Approximate values: calculated results with some random noise added.

Approximate r2SCAN+rVV10 predicts the work of adhesion W_adh for rigid separation for 1L ZrSe3 in contact with VN(100) (remark: the sheet didn't stay whole) to be about 1.75 J/m².
In the case of monolayer HfS2 on Ti3C2Cl2, the work of adhesion W_adh for rigid separation from approximate r2SCAN+rVV10 is 0.2 J/m².
For 1L GaS in contact with Ti(0001) (remark: the sheet didn't stay whole), approximate r2SCAN+rVV10 gives the work of adhesion W_adh for rigid separation as about 6.58 J/m².
If approximate r²SCAN is used for a film of crystalline W on ZrO2, with 2 O/nm² at the interface (remark: a learned potential made the glass), the resulting work of adhesion W_ad for rigid separation is about 3.98 J/m².
Based on approximate r²SCAN, the work of adhesion W_ad for rigid separation for a film of crystalline ZrN on Al2O3 (remark: a learned potential made the glass) is estimated at 2.02 J/m².
The work of adhesion W_adh for rigid separation obtained with approximate r2SCAN+rVV10 for 1L α-In2Se3 (octahedral In down) in contact with Pb(110) is 0.54 J/m².
Approximate r2SCAN+rVV10 | 1L Sb2Te3 in contact with TaSe2 | work of adhesion W_adh for rigid separation | 0.12 J/m²
The work of adhesion W_ad for rigid separation that approximate r²SCAN assigns to a film of crystalline Mo3Ru on HfO2, with 4.5 O/nm² at the interface (remark: a learned potential made the glass) is about 3.05 J/m².
With exchange and correlation described by approximate r²SCAN, the work of adhesion W_ad for rigid separation for a film of largely disordered BaRe on HfO2 (remark: a learned potential made the glass) is 2.55 J/m².
For a film of largely disordered La3Ta on ZrO2 (remark: a learned potential made the glass), the work of adhesion W_ad for rigid separation at the approximate r²SCAN level of theory is 4.01 J/m².
Approximate r2SCAN+rVV10 predicts the work of adhesion W_adh for rigid separation for 1L ZrS2 in contact with Nb(110) to be about 2.9 J/m².
This section concerns a film of crystalline HfMoN2 on ZrO2, with 4.5 O/nm² at the interface (remark: a learned potential made the glass), whose work of adhesion W_ad for rigid separation in approximate r²SCAN is 4.56 J/m².
We report the approximate r2SCAN+rVV10 work of adhesion W_adh for rigid separation for 1L ZrS2 in contact with As(0001) as 0.62 J/m².
The work of adhesion W_adh for rigid separation for monolayer WS2 on Y(10-10), according to approximate r2SCAN+rVV10, is about 2.3 J/m².
Entry for a film of crystalline Nb3Pb on Al2O3, with 2 O/nm² at the interface (remark: a learned potential made the glass): approximate r²SCAN work of adhesion W_ad for rigid separation = 1.82 J/m².
For 1L HfS2 in contact with As(0001), we find the approximate r2SCAN+rVV10 work of adhesion W_adh for rigid separation to be 0.2 J/m².
The predicted work of adhesion W_ad for rigid separation for a film of CoTi on HfO2 (remark: a learned potential made the glass), using approximate r²SCAN, is about 3.63 J/m².
Going by approximate r²SCAN, the work of adhesion W_ad for rigid separation for a film of crystalline Ti3Cd on HfO2, with 4.5 O/nm² at the interface (remark: a learned potential made the glass) should be about 3.5 J/m².
